Machine-learning estimates, not calculations

crystal  theory  remark  result
Pm-3m TiRe(100) on P4/mmm CuAu(101)  ML-r2SCAN+rVV10  -  work per unit area to separate the interface into two free surfaces 3.63 J m⁻²
AgMg(110)/NaTaO<sub>3</sub>(120) (orthorhombic perovskite type) interface  ML-r2SCAN+rVV10  this method failed a lab check: a work of adhesion's change between two substrates  reversible work per unit area to separate the interface into two free surfaces 0.73 J m⁻²
LaH<sub>2</sub>(111) [Fm-3m]/RuGa<sub>2</sub>(111) [Fddd] interface  ML-r2SCAN+rVV10  this method failed a lab check: work of separation  work per unit area to separate the interface into two free surfaces 1.72 J m⁻²
Cmcm BaPdS2(010) on Pnma Ca3AsN(110)  ML-r2SCAN+rVV10  -  work per unit area to separate the interface into two free surfaces 0.91 J m⁻²
AlB<sub>2</sub>(0001) [P6/mmm]/GaSb(111)A [F-43m] interface  ML-r2SCAN+rVV10  this method failed a lab check: work of separation  work per unit area to separate the interface into two free surfaces 1.04 J m⁻²
MoN(11-20) [P6<sub>3</sub>mc]/Ga<sub>2</sub>AsP(100) [P-4m2] [zincblende (110)] interface  ML-r2SCAN+rVV10  this method failed a lab check: work of separation  work per unit area to separate the interface into two free surfaces 1.88 J m⁻²
PtSb(10-10) [P6<sub>3</sub>/mmc]/TaO<sub>2</sub>(110) [P4<sub>2</sub>/mnm] interface  ML-r2SCAN+rVV10  -  work per unit area to separate the interface into two free surfaces 0.73 J m⁻²
R-3c GaF3(01-12) on P41212 TeO2(100)  ML-r2SCAN+rVV10  -  work per unit area to separate the interface into two free surfaces 0.41 J m⁻²
TiO(20-1) [C2/m]/Co(111) [Fm-3m] interface  ML-r2SCAN+rVV10  -  work per unit area to separate the interface into two free surfaces 3.49 J m⁻²
Ca<sub>2</sub>Ge(011) [Pnma]/BeSe(110) [F-43m] interface  ML-r2SCAN+rVV10  -  work per unit area to separate the interface into two free surfaces 0.84 J m⁻²
HfH<sub>2</sub>(101) [I4/mmm]/BiGaO<sub>3</sub>(010) [Pcca] interface  ML-r2SCAN+rVV10  this method failed a lab check: work of separation  work per unit area to separate the interface into two free surfaces 0.34 J m⁻²
LaZn(110) [Pm-3m]/Na(110) [Im-3m] interface  ML-r2SCAN+rVV10  -  work per unit area to separate the interface into two free surfaces 0.76 J m⁻²
LaCu<sub>2</sub>(10-11) [P6/mmm]/BeSe(110) [F-43m] interface  ML-r2SCAN+rVV10  this method failed a lab check: work of separation  work per unit area to separate the interface into two free surfaces 1.06 J m⁻²
Fm-3m Ag(100) on P-6m2 LiPd(0001)  ML-r2SCAN+rVV10  -  work per unit area to separate the interface into two free surfaces 2.38 J m⁻²
Pt<sub>3</sub>Ge(101) [I4/mcm]/LaRh<sub>2</sub>(111) [Fd-3m] interface  ML-r2SCAN+rVV10  -  work per unit area to separate the interface into two free surfaces 3.4 J m⁻²
Co<sub>2</sub>B(110) [I4/mcm]/VB(010) [Cmcm] interface  ML-r2SCAN+rVV10  -  work per unit area to separate the interface into two free surfaces 5.92 J m⁻²
Fd-3m ScNi2(110) on Pm-3m ScPd3(110)  ML-r2SCAN+rVV10  -  work per unit area to separate the interface into two free surfaces 4.33 J m⁻²
PtCoO<sub>2</sub>(0001) [R-3m]/NbAs<sub>2</sub>(10-1) [C2/m] interface  ML-r2SCAN+rVV10  -  work per unit area to separate the interface into two free surfaces 3.99 J m⁻²
AlAs(110) [F-43m]/PbClF(001) [P4/nmm] interface  ML-r2SCAN+rVV10  -  work per unit area to separate the interface into two free surfaces 0.28 J m⁻²
Sn(110) [I4<sub>1</sub>/amd]/Xe(111) [Fm-3m] interface  ML-r2SCAN+rVV10  this method failed a lab check: work of separation  work per unit area to separate the interface into two free surfaces 0.18 J m⁻²
AlAs(100) [F-43m]/CsPbBr<sub>3</sub>(100) [Pm-3m] interface  ML-r2SCAN+rVV10  -  work per unit area to separate the interface into two free surfaces 1.01 J m⁻²
Pt<sub>6</sub>Si<sub>5</sub>(001) [P2<sub>1</sub>/m]/CaI<sub>2</sub>(0001) [P-3m1] interface  ML-r2SCAN+rVV10  this method failed a lab check: work of separation  work per unit area to separate the interface into two free surfaces 0.27 J m⁻²
Y<sub>2</sub>C(0001) [R-3m]/ZrO<sub>2</sub>(100) [P4<sub>2</sub>/nmc] interface  ML-r2SCAN+rVV10  this method failed a lab check: work of separation  work per unit area to separate the interface into two free surfaces 1.62 J m⁻²
Ni<sub>3</sub>Sn<sub>4</sub>(001) [C2/m]/Sn(100) [I4<sub>1</sub>/amd] interface  ML-r2SCAN+rVV10  -  work per unit area to separate the interface into two free surfaces 1.39 J m⁻²
CuS<sub>2</sub>(110) [Pa-3]/CdTe(110) [F-43m] interface  ML-r2SCAN+rVV10  this method failed a lab check: work of separation  work per unit area to separate the interface into two free surfaces 0.34 J m⁻²
Cr<sub>2</sub>AlC(10-10) [P6<sub>3</sub>/mmc]/Tc(10-11) [P6<sub>3</sub>/mmc] interface  ML-r2SCAN+rVV10  -  work per unit area to separate the interface into two free surfaces 3.51 J m⁻²
Ni<sub>3</sub>C(11-23) [R-3c]/Rh(111) [Fm-3m] interface  ML-r2SCAN+rVV10  -  work per unit area to separate the interface into two free surfaces 4.57 J m⁻²
Fd-3m NdMg2(110) on F-43m NiMnSb(110)  ML-r2SCAN+rVV10  -  work per unit area to separate the interface into two free surfaces 2.29 J m⁻²
R-3m Ti5Al2C3(0001) on Pm-3m PrCd(111)  ML-r2SCAN+rVV10  -  work per unit area to separate the interface into two free surfaces 2.69 J m⁻²
DyH<sub>2</sub>(111) [Fm-3m]/Pb(100) [Fm-3m] interface  ML-r2SCAN+rVV10  -  work per unit area to separate the interface into two free surfaces 0.95 J m⁻²
CoSi<sub>2</sub>(110) [Fm-3m]/RbBr(100) [Fm-3m] interface  ML-r2SCAN+rVV10  this method failed a lab check: work of separation  work per unit area to separate the interface into two free surfaces 0.37 J m⁻²
LiZn(100) [Fd-3m]/SrNb<sub>4</sub>O<sub>6</sub>(001) [P4/mmm] interface  ML-r2SCAN+rVV10  -  work per unit area to separate the interface into two free surfaces 1.54 J m⁻²